In place of calculations or measurements, all entries below give a machine-learned model's estimate of what the named method would yield. Some random noise has been added.

Question: For one S atom in an interstitial position attached to the PV cluster in Ge (remark: all defects neutral), what is the incremental interstitial binding energy in ML-HSE06? Answer: 2.8 eV.
Using ML-HSE06, we find that the neutral-state binding energy for zinc-blende BAs with one Zr atom in an interstitial position sitting right next to the C-on-B substitution is about 1.07 eV.
For the binding energy of a complex of one Cd atom in place of a host Be atom and a single Ni interstitial at nearest-neighbour separation in wurtzite BeO (remark: all defects neutral), ML-HSE06 yields 0.6 eV.
For the relaxed separation work of Zr(0001) bonded to Hf-ended HfB2(0001) (aluminium diboride structure) with H at a coverage of 1.14 ML in between (remark: this method has passed no lab check, and failed one on pairs that react), ML-r2SCAN+rVV10 yields about 2.5 J/m2.
When an interface holding S at a dose of 8.1e14 cm^-2 between Au(111) and Ti-ended 211 MAX-type Ti2SC(0001) (remark: not checked against measurements) is treated with ML-r2SCAN, the relaxed work of separation (impurity left on the energetically preferred surface) is 0.2 J/m2.
For the Pd(001)-on-ZnO(10-10) (wurtzite structure) interface carrying 13.1 Mn atoms per square nanometre (remark: this method failed a lab check: a work of adhesion's change between two substrates), the work of separation after relaxation expected from ML-r2SCAN+rVV10 is about 2.81 J/m².
